Task: estimate the ML-r2SCAN+rVV10 result for the InCd (113) surface (P4/mmm, no. 123).
Answer: surface formation energy 0.59 J/m^2

Task: estimate the ML-r2SCAN+rVV10 result for the Sr₄As₆PdSe₁₂ (101) surface (I4̄, no. 82).
Answer: surface formation energy 0.40 J/m^2

Q: What does ML-DFT (r2SCAN) give for the (001) surface of C6H16N2O7P2Zn (P-1)?
A: The surface formation energy is 0.28 J/m^2.

Task: estimate the ML-DFT-LDA result for the Mg₅I₉ (201) surface (Cm, no. 8).
Answer: surface formation energy 0.17 J/m^2

Q: What does ML-DFT (r2SCAN) give for the OsPt (100) surface (Pm3̄m, no. 221)?
A: The surface formation energy is 2.40 J/m^2.

Task: estimate the ML-DFT (r2SCAN) result for the (001) surface of La13Al2Zn21Sn (P1).
Answer: surface formation energy 0.94 J/m^2

Task: estimate the ML-DFT (r2SCAN) result for the C₁₆H₁₄N₂S₃ (312) surface (P1̄, no. 2).
Answer: surface formation energy 0.05 J/m^2

Task: estimate the ML-r2SCAN+U result for the AgNi₄K₃Br₄F₂₄ (0001) surface (R3, no. 146).
Answer: surface formation energy 0.20 J/m^2